Machine-learning estimates, not calculations

{"compound": "cubic BN", "system": "substitutional Ag on the B sublattice next to substitutional C on the N sublattice", "method": "ML-predicted HSE06", "binding energy (positive if they attract) (Ag_B(-2) + C_N(-1) → Ag_B–C_N(-3)) [eV]": -2.03}
{"compound": "monoclinic HfO2", "system": "1NN complex of Ba on the Hf sublattice with an interstitial O atom", "method": "surrogate HSE06", "binding energy (positive if they attract) (between neutral defects) [eV]": 1.6}